Estimates for ideal, clean interfaces

{"compound": "Pm-3m VTc (110)/Pm-3m RuAl (100) junction", "method": "surrogate r2SCAN+rVV10", "work of separation [J/m²]": 5.69}